Machine-learning estimates, not calculations

| formula | symmetry | case | functional | remark | result |
|---|---|---|---|---|---|
| rutile TiO2 | - | lanthanum on the titanium site next to a chlorine interstitial | ML-HSE06 | - | binding energy (positive if they attract) (La_Ti(+1) + Cl_i(+1) → La_Ti–Cl_i(+2)) 0.43 eV |
| zircon, ZrSiO4 | - | complex of a Fe_Zr substitution and a vacant O site | estimated HSE06 | - | binding energy (positive if they attract) (Fe_Zr(-2) + v_O(0) → Fe_Zr–v_O(-2)) 0.74 eV |
| HfO2 | Pca21 | lutetium migration by the vacancy mechanism, polar orthorhombic, on Hf's site, paired with a vacancy of Hf, charge -5 | ML-estimated r2SCAN | - | migration energy 2.94 eV |
| Ga2O3 | C2/m | interstitial Pd in charge state +4, β-phase | ML-predicted HSE06 | - | long-range migration barrier 1.41 eV |
| ZnTe | F-43m | As on the Te site paired with a Te vacancy, q = +3, zinc-blende | ML-r2SCAN | - | rate-limiting migration barrier 1.32 eV |
| Hf0.5Zr0.5O2 in hafnia's polar orthorhombic form, with Hf and Zr in alternate (001) planes | - | complex of the K interstitial and substitutional I on the O site at nearest-neighbour separation | ML-predicted HSE06 | shallow levels aren't counted | ε(+2/0) − E_V 4.63 eV |
| bulk 2H-MoS2 | - | single Cr interstitial as a nearest neighbour of a single Na atom replacing Mo | surrogate HSE06 | shallow levels aren't counted | 0/-1 ionization level above the VBM 0.5 eV |
| wurtzite AlN | - | Ca substituting for Al adjacent to substitutional Fe on the Al site | estimated HSE06 | shallow levels aren't counted | ε(0/-1) referenced to the valence band edge 1.31 eV |
| diamond | - | 1NN complex of interstitial Fe with P at a site normally held by C | ML-predicted HSE06 | - | charge-neutral pair binding energy 1.75 eV |
| zincite (ZnO) | - | 1NN complex of one Sn atom in place of a host Zn atom with the Zr_Zn substitutional defect | surrogate HSE06 | shallow levels aren't counted | +4/+3 thermodynamic level (from VBM) 1.59 eV |
| monoclinic ZrO2 | P21/c | one Co atom in an interstitial position as a nearest neighbour of Ge at a site normally held by Zr | surrogate HSE06 | - | binding energy of the complex formed via Ge_Zr(0) + Co_i(+2) → Ge_Zr–Co_i(+2) 0.61 eV |
| SiC | P63mc | migration of interstitial magnesium, 4H, charge 0 | ML-estimated r2SCAN | - | activation energy for migration 2.11 eV |
| GaSb | F-43m | B migration by the interstitial mechanism, zinc-blende, charge -1 | ML-predicted r2SCAN | - | activation energy for migration 0.71 eV |
| Ge | - | Lu_int with charge +3, diamond-cubic | ML-predicted HSE06 | - | migration barrier 1.42 eV |
| zinc-blende GaAs | - | Ge on Ga's site next to interstitial O | ML-predicted HSE06 | - | binding energy for all-neutral constituents 0.08 eV |
| α-Al2O3 | - | nearest-neighbor pair of rhenium on the aluminum site and a N_O substitution | ML-estimated HSE06 | - | charge-conserving binding energy for N_O(-1) + Re_Al(+1) → N_O–Re_Al(0) 1.33 eV |
| zinc-blende SiGe | F-43m | Ca on Ge's site next to interstitial O, an ordered alloy | estimated HSE06 | shallow levels aren't counted | transition level above valence band (-1/-2) 0.84 eV |
| Sc2O3 | Ia-3 | S_O + V_O complex carrying total charge 0, bixbyite | ML-estimated HSE06 | - | migration barrier 2.96 eV |
| bixbyite Y2O3 | - | As_Y-Mn_Y pair | estimated HSE06 | shallow levels aren't counted | +4/+3 thermodynamic level (from VBM) 0.08 eV |
| Si2N2O | Cmc21 | substitutional Zr on the Si site next to substitutional Sc on the Si site | ML-predicted HSE06 | - | complex binding energy for total charge -2 -0.45 eV |
| β-Si3N4 | - | As atom occupying a Si site next to Ti in place of one Si atom | ML-HSE06 | shallow levels aren't counted | thermodynamic -1/-2 level above the valence band 4.14 eV |
| quartz (SiO2) | P3221 | Zn on the Si sublattice with the Zn_Si substitutional defect as its nearest neighbour | ML-estimated HSE06 | - | binding energy (attraction positive) for Zn_Si(-1) + Zn_Si(-1) → Zn_Si–Zn_Si(-2) 0.5 eV |
| zinc-blende InP | - | Li_i interstitial beside interstitial hydrogen | surrogate HSE06 | shallow levels aren't counted | transition level above valence band (+2/0) 0.82 eV |
| wurtzite GaN | - | Sb at a site normally held by Ga immediately neighbouring the Si-on-N substitution | ML-HSE06 | - | charge-neutral pair binding energy 3.3 eV |